Properties predicted by machine learning for known or invented materials

[ML-DFT (r2SCAN)] Pd₅B₂ contact on InGaAs₂ (110): interface energy = 0.44 J m⁻²
[ML-DFT (r2SCAN)] Pd₃P contact on Si (111): interface energy = -0.13 J m⁻²
[ML-DFT (r2SCAN)] Zr₅Te₄ contact on Si (100): interface energy = 0.73 J m⁻²
[ML-DFT (r2SCAN)] Ba on InAlP2(001): interface energy = -1.87 J m⁻²
[ML-DFT (r2SCAN)] ScNi₂ contact on β-Ga₂O₃ (100): interface energy = -2.55 J m⁻²
[ML-DFT (r2SCAN)] LaSi contact on CdS (0001̄): interface energy = -2.00 J m⁻²
[ML-DFT (r2SCAN)] NbIr on AlGaN2(10-10): interface energy = 1.47 J m⁻²
[ML-DFT (r2SCAN)] ZrB₂ contact on β-Ga₂O₃ (001): interface energy = -0.32 J m⁻²
[ML-DFT (r2SCAN)] HfN contact on CdSe (101̄0): interface energy = 0.63 J m⁻²
[ML-DFT (r2SCAN)] Ca₂In contact on 6H-SiC (0001̄): interface energy = 1.41 J m⁻²
[ML-DFT (r2SCAN)] ScGe contact on ZnSe (110): interface energy = -0.90 J m⁻²
[ML-DFT (r2SCAN)] Ga contact on In₂AsP (110): interface energy = 0.48 J m⁻²
[ML-DFT (r2SCAN)] NbIr on ZnO(000-1): interface energy = -0.73 J m⁻²
[ML-DFT (r2SCAN)] ScCu₂Ga contact on AlAs (110): interface energy = 0.24 J m⁻²
[ML-DFT (r2SCAN)] YCu₅ contact on ZnO (0001): interface energy = -2.41 J m⁻²
[ML-DFT (r2SCAN)] Gd₅Si₃ contact on GaP (110): interface energy = -0.87 J m⁻²